Q: What does ML-PBEsol give for the (001) surface plane of AuPt (space group Cmcm, no. 63)?
A: The surface energy σ is 1.48 J/m².

Task: estimate the ML-r2SCAN+rVV10 result for Ta–Si–Bi–O glass (17.2 at.% Ta, 12.3 at.% Si, 1.2 at.% Bi and 69.3 at.% O) (remark: a learned potential made the glass).
Answer: Young's modulus 75 GPa

Task: estimate the ML-r2SCAN result for a neutral Fe vacancy in YbFe8MoPt5Rh5 (space group P4/mmm, no. 123) (Fe-rich).
Answer: energy of formation 1.41 eV

Task: estimate the ML-HSE06 + SOC result for the InAs/GaAs0.75Sb0.25 heterojunction, coherently strained to (001)-oriented InP (remark: this method failed a lab check).
Answer: conduction band lineup (GaAs0.75Sb0.25 measured from InAs) 0.43 eV

Task: estimate the ML-r2SCAN result for Ta2MoB2 (space group P4/mbm, no. 127).
Answer: enthalpy of formation -0.77 eV/atom

Task: estimate the ML-r2SCAN+rVV10 with HSE06 band edges result for hexagonal MoSe2 (0001) on top of rhombohedral NaHoS2 (10-14) (remark: 4f levels left out).
Answer: valence band lineup (MoSe2 measured from NaHoS2) 0.45 eV

Task: estimate the ML-r2SCAN+rVV10 result for cubic SrO (100) covered by tetragonal CuAl2 (110) (remark: this method failed a lab check).
Answer: work of separation W_sep 1.17 J/m²

Task: estimate the ML-r2SCAN+rVV10 result for Ge9H18N4O5 (space group P21, no. 4).
Answer: hole effective mass mp* 3.9 m₀

Task: estimate the ML-HSE06 + SOC result for the In0.625Ga0.375As0.25P0.75/GaAs0.625P0.375 heterojunction, coherently strained to (110)-oriented GaAs (remark: this method failed a lab check).
Answer: valence band lineup (In0.625Ga0.375As0.25P0.75 measured from GaAs0.625P0.375) -0.06 eV

Q: What does ML-r2SCAN give for the (20-21) surface of GdSc8Zn3In (space group P-6m2)?
A: The E_vac − EF is 3.47 eV.

Q: What does ML-r2SCAN+rVV10 give for the (110) surface plane of Ta2RuOs (space group Fm-3m, no. 225)?
A: The E_vac − EF is 4.74 eV.

Q: What does ML-r2SCAN give for Ca4HfSc7Ni4 (space group P4/mmm, no. 123)?
A: The intraband plasma frequency is 2.17 eV.

Task: estimate the ML-HSE06 result for GeSbTe glass (atomic ratio Ge:Sb:Te = 43:13:44) (remark: a learned potential made the glass).
Answer: predicted electronic gap not counting tail states 1.21 eV

Task: estimate the ML-HSE06 result for interstitial Lu in lutetium orthosilicate (space group C2/c, no. 15) (remark: further charges may be stable).
Answer: (0/+) charge transition level above the VBM 5.72 eV

Q: What does ML-r2SCAN+rVV10 give for a neutral S vacancy in Pb2ScUS6 (space group P21/c, no. 14) (S-rich)?
A: The energy of formation is 2.27 eV.

Task: estimate the ML-HSE06 + SOC result for the CdTe/Cd0.3125Mg0.6875Te heterojunction, coherently strained to (110)-oriented Hg0.625Zn0.375Te (remark: this method failed a lab check).
Answer: valence band lineup (CdTe measured from Cd0.3125Mg0.6875Te) 0.52 eV

Task: estimate the ML-r2SCAN+rVV10 with HSE06 band edges result for rhombohedral Zn2SiO4 (21-31) on top of cubic PbSe (100), coincidence cell 2.
Answer: valence band lineup (Zn2SiO4 measured from PbSe) -2.95 eV

Q: What does ML-r2SCAN+rVV10 give for rhombohedral LaSb5O12 (10-14) covered by cubic KF (100) (remark: this method failed a lab check)?
A: The work of separation W_sep is 0.59 J/m².

Q: What does ML-r2SCAN+U give for a neutral O vacancy in Sr4NiO5 (space group P4/m, no. 83) (O-rich)?
A: The energy of formation is 4.77 eV.

Q: What does ML-HSE06 give for LaMg2Be2BiTe7 (space group P1, no. 1)?
A: The predicted E_gap is 1.68 eV.

Q: What does ML-r2SCAN give for Co3Ni26Pd3 (space group P-31m, no. 162)?
A: The shear modulus of elasticity is 96 GPa.

Task: estimate the ML-r2SCAN+U and HSE06 result for SnTlF5 (space group C2/c, no. 15).
Answer: ion-clamped dielectric constant 2.46

Q: What does ML-r2SCAN+rVV10 give for Ge4Te7F2 (space group C2, no. 5)?
A: The incompressibility is 17.7 GPa.

Q: What does ML-r2SCAN give for crystalline Zr3Tl on amorphous Al2O3 (remark: a learned potential made the glass)?
A: The W_sep (unrelaxed) is 3.15 J/m².

Task: estimate the ML-r2SCAN result for La2Ni4AuSb3 (space group P-4m2).
Answer: ρ(300 K) 37.8 uOhm cm

Task: estimate the ML-r2SCAN result for a PtBi/BP (110) Schottky contact.
Answer: interface energy 1.34 J/m²

Task: estimate the ML-r2SCAN result for the (102) surface of Ba2IClF2 (space group P4mm) (from the bulk band edges).
Answer: ionization potential 5.95 eV

Q: What does ML-r2SCAN give for Li2GeB6O12 (space group R-3, no. 148)?
A: The shear modulus of elasticity is 42.7 GPa.

Task: estimate the ML-r2SCAN result for a neutral Zn vacancy in SrRhZn2 (space group Cmcm, no. 63) (Zn-rich).
Answer: energy of formation 1.34 eV

Q: What does ML-r2SCAN give for BaCuNpO5 (space group P-1)?
A: The predicted E_gap is 0.70 eV.

Task: estimate the ML-r2SCAN+rVV10 with HSE06 band edges result for Au (001) bonded to SrO (001).
Answer: Schottky barrier Φn 3.03 eV

Q: What does ML-r2SCAN+rVV10 give for C7H13AlCl3NTi (space group P21)?
A: The hole effective mass mp* is 8.5 m₀.